Formula, Space group, Method, Remark, Result
amorphous niobium titanium lanthanum oxide (Nb₀.₄₄Ti₀.₄₂La₀.₁₄O₂.₁₅), -, ML-r2SCAN+rVV10, a learned potential made the glass, formation energy relative to the pure elements -3.18 eV per atom
Ni2 Pd3, "P3̄m1, No. 164", ML-r2SCAN meta-GGA, without LO-TO splitting, highest phonon wavenumber at q = 0 (without LO–TO splitting) 233 cm⁻¹
amorphous Zn65In13Ga12Sn10 oxide, -, ML-r2SCAN+rVV10, a learned potential made the glass, density ρ 5.90 g/cm3
Sr-terminated orthorhombic perovskite-structured SrHfO₃(101) covered by Fe(110), -, ML-r2SCAN+rVV10 with HSE06 band edges, -, E_c − E_F at the interface 1.97 eV